According to ML-HSE06, KHg2H5 in Cmcm has an estimated bandgap energy of 1.89 eV.
At the ML-HSE06 level, FeCaGeF in P4/nmm, tetragonal shows an estimated bandgap energy of 0.00 eV.
According to ML-HSE06, Sn₃Zn₆Te₄Se₅ in P3m1, trigonal has an estimated bandgap energy of 0.97 eV.
At the ML-HSE06 level, Pb₂SrCl₆ in Pnnm, orthorhombic shows an estimated bandgap energy of 4.67 eV.